Estimates, from a fitted model

# ML-estimated band gap [eV]; ML-estimated volume per atom [Å³]
cadmium strontium sulfide CdSr<sub>2</sub>S<sub>3</sub> (Cmc2<sub>1</sub>) 3.07 25.3
NaGe<sub>3</sub>P<sub>2.94</sub>Si<sub>0.06</sub> 2.03 22.6
Cmcm TlMgVO4 2.97 15.13
Ba<sub>2.85</sub>Sr<sub>0.15</sub>Si<sub>2</sub>Ag<sub>2</sub>O<sub>8</sub> 3.62 15.77
WK<sub>3</sub>ClO<sub>4</sub> 5.14 20.9
potassium copper bismuth sulfide K<sub>4</sub>Cu<sub>3</sub>Bi<sub>9</sub>S<sub>17</sub> 0.73 25.2
GaHS2 3.92 18.84
Mn(NH3)2Br2 4.20 13.23
Ba0.9Sr0.1B4S7 3.45 18.74
HgS<sub>3</sub>Se<sub>2</sub> 2.06 25.2
lutetium silver sulfide LuAgS<sub>2</sub> (R-3m) 2.63 21.6
Ir1.2Rh0.8S3 0.93 15.71
RhAlBaO<sub>3</sub>F<sub>2</sub> 2.35 13.18
potassium thallium mercury selenide K<sub>0.05</sub>Tl<sub>1.95</sub>Hg<sub>3</sub>Se<sub>4</sub> 1.57 27.5
titanium hafnium nitride Ti<sub>0.6</sub>Hf<sub>2.4</sub>N<sub>4</sub> 1.45 11.05
Ge0.09Pb0.9Se0.91S0.1 0.30 28.1